Estimates for ideal, clean interfaces

cubic PbTe(100) on a NaCl-type KH(100) substrate / ML-predicted r2SCAN+rVV10 / work of separation: 0.35 J m-2
Nb(110)/spinel-type ZnGa2O4(001) interface / ML-predicted r2SCAN+rVV10 (remark: this method failed a lab check: a work of adhesion's change between two substrates) / work of separation: 1.88 J m-2
mullite-type Bi2Al4O9(010) on a rhombohedral CaPtF6(01-12) substrate / ML-predicted r2SCAN+rVV10 / work of separation: 0.23 J m-2
Pm-3m NiAl(110) on P6/mmm YGa2(10-11) / ML-predicted r2SCAN+rVV10 / work of separation: 2.4 J m-2
Ce(111)/SiC(10−10) (4H type) interface / ML-predicted r2SCAN+rVV10 (remark: this method failed its lab check) / work of separation: 3.58 J m-2
Ca(001) on B-ended AlB2(0001) (aluminium diboride structure) / ML-predicted r2SCAN+rVV10 (remark: this method has passed no lab check, and failed one on pairs that react) / work of separation: 2.8 J m-2
Zr(0001) on PtSi(111) (MnP structure) / ML-predicted r2SCAN+rVV10 (remark: this method has passed no lab check, and failed one on pairs that react) / work of separation: 4.2 J m-2
rhombohedral Sb(01-15) on a fcc Cu(111) substrate / ML-predicted r2SCAN+rVV10 / work of separation: 1.54 J m-2
Fd-3m LuIr2(110) on Fm-3m Co(110) / ML-predicted r2SCAN+rVV10 / work of separation: 3.66 J m-2
tetragonal YB4(001) on a cubic CoGa(110) substrate / ML-predicted r2SCAN+rVV10 / work of separation: 2.61 J m-2
Al3Sc(111)/Li-terminated γ-LiAlO2-type LiAlO2(101) interface / ML-predicted r2SCAN+rVV10 (remark: this method failed a lab check: a work of adhesion's change between two substrates) / work of separation: 0.88 J m-2
hexagonal WB2(0001) on a zinc-blende BN(100) substrate / ML-predicted r2SCAN+rVV10 (remark: this method failed a lab check: work of separation) / work of separation: 4.59 J m-2
P63/mmc Nd(0001) on P6/mmm YCu5(10-10) / ML-predicted r2SCAN+rVV10 / work of separation: 2.29 J m-2
P-4m2 Si3Ge(110) [diamond structure (100)] on I-4 Cu2ZnSnS4(001) / ML-predicted r2SCAN+rVV10 / work of separation: 2.01 J m-2
tetragonal Hf5Te4(110) on a cubic RuAl(111) substrate / ML-predicted r2SCAN+rVV10 / work of separation: 2.87 J m-2
Pt(001) on MoN(0001) (δ-MoN structure) / ML-predicted r2SCAN+rVV10 (remark: this method has passed no lab check, and failed one on pairs that react) / work of separation: 3.16 J m-2
rhombohedral RbHoO2(10-14) on an orthorhombic Cd2GeAs4(001) substrate / ML-predicted r2SCAN+rVV10 / work of separation: 0.62 J m-2
CdI2-type PdTe2(0001) on a tetragonal Mo5Si3(100) substrate / ML-predicted r2SCAN+rVV10 / work of separation: 2.46 J m-2
F-43m AlAs(100) on P-3m1 TiS2(0001) / ML-predicted r2SCAN+rVV10 / work of separation: 0.68 J m-2
orthorhombic HfGeTe4(010) on a cubic antiperovskite Na3OCl(110) substrate / ML-predicted r2SCAN+rVV10 / work of separation: 0.35 J m-2
Pm-3m Ti3AlN(100) on Cmcm ScGe(001) / ML-predicted r2SCAN+rVV10 / work of separation: 2.5 J m-2
orthorhombic ZrSi(010) on an orthorhombic RuAs2(101) substrate / ML-predicted r2SCAN+rVV10 (remark: this method failed a lab check: work of separation) / work of separation: 2.61 J m-2
cubic LaPb3(110) on a cubic Mo3Ga(110) substrate / ML-predicted r2SCAN+rVV10 / work of separation: 3.05 J m-2
tetragonal CuAl2(101) on a tetragonal RbAlF4(100) substrate / ML-predicted r2SCAN+rVV10 (remark: this method failed a lab check: work of separation) / work of separation: 0.49 J m-2